Rough figures, taken from calculations and perturbed at random.

When diffusion of tungsten-site titanium via tungsten vacancies in bcc W (No. 229) is treated with approximate r2SCAN meta-GGA, the single-vacancy formation energy is about 3.61 eV.
Here the single-vacancy formation energy for diffusion of tungsten-site titanium via tungsten vacancies in bcc W (No. 229) is given by approximate r2SCAN meta-GGA as 3.80 eV.
The approximate r2SCAN meta-GGA prediction for the single-vacancy formation energy of diffusion of molybdenum-site silicon via molybdenum vacancies in bcc Mo (No. 229) is 3.06 eV.
For diffusion of molybdenum-site ruthenium via molybdenum vacancies in bcc Mo (No. 229), we find the approximate r2SCAN meta-GGA single-vacancy formation energy to be about 3.19 eV.
Within approximate r2SCAN meta-GGA, the single-vacancy formation energy for diffusion of titanium-site gold via titanium vacancies in hcp Ti (No. 194) comes to about 2.03 eV.
The single-vacancy formation energy obtained with approximate r2SCAN meta-GGA for Ag migration by the vacancy mechanism in Ir (Fm-3m, fcc, on Ir's site, paired with a vacancy of Ir) is 1.58 eV.
Evaluating the single-vacancy formation energy for diffusion of silver-site zirconium via silver vacancies in fcc Ag (No. 225) with approximate r2SCAN meta-GGA gives 0.58 eV.
Note on diffusion of platinum-site molybdenum via platinum vacancies in fcc Pt (No. 225): single-vacancy formation energy with approximate r2SCAN meta-GGA is 0.85 eV.
